ML estimates for known or invented materials (not calculations):

ML-DFT-r2SCAN gives Ag4CaNa2P9Th4Y2 in P-6m2 a bulk modulus of 77 GPa.
ML-DFT-HSE06 predicts that Li3O4Re in P2/c has an electronic permittivity of 5.04.
ML-r2SCAN with HSE06 band edges predicts that NbN on ZnO(0001) (remark: this method failed a lab check) has an electron barrier of -0.31 eV.
ML-r2SCANh predicts that ordered Mg0.125Hg0.875Se in F-43m has a static dielectric constant of 19.3.
ML-DFT-r2SCAN gives the O impurity in Ru at T = 750 K a free energy of segregation to grain boundaries of -1.43 eV.
ML-DFT-r2SCAN predicts that a-Ti30As17Se53 (at.%) (remark: a learned potential made the glass) has a static dielectric constant of 19.9.
ML-HSE06 with spin–orbit coupling predicts that CdxMg1−xS (x = 0.9375)/InxAl1−xAs (x = 0.5), coherently strained to (001)-oriented In0.375Al0.625As (remark: this method failed a lab check) has a hole barrier from the first layer into the second of -1.24 eV.
ML-DFT-HSE06 gives Ga2GeTe2 in P3m1 an electronic permittivity of 10.1.
ML-r2SCAN+rVV10 with HSE06 band edges gives Os(0001) on NaTaO3(001) (orthorhombic perovskite structure) an electron barrier of 0.59 eV.
ML-DFT-r2SCAN predicts that the (331) surface of AlCo2W in Fm-3m has a surface energy of 2.75 J/m².
ML-DFT-HSE06 predicts that a-Al2O3–SiO2–Ta2O5–La2O3 (30.7 mol% Al2O3, 42.5 mol% SiO2, 15 mol% Ta2O5, 11.8 mol% La2O3) (remark: a learned potential made the glass) has a predicted gap with tail states of 5.30 eV.
ML-r2SCAN+rVV10 predicts that La2Se28Sn6Tl2Zr9 in I-4m2 has a shear modulus of 21.1 GPa.
ML-r2SCAN+rVV10 predicts that a film of CsICl2(01-12) on CuInS2(110), fit 2 (remark: this method failed a lab check) has a work of separation of 0.36 J/m².
ML-r2SCAN with HSE06 band edges predicts that a Sb substitutional on Ge (Sb_{Ge}) in GePtTi in F-43m (remark: further charges may be stable) has a transition level above valence band (+1/0) of 1.55 eV.
ML-DFT-r2SCAN predicts that B6FK3O10 in R3m (at 300 K) has an isotopically pure lattice thermal conductivity of 1.58 W/(m K).
ML-r2SCAN+rVV10 gives Cu8NbO48Sb7Ti16 in Cm a hole mass of 10.1 m_e.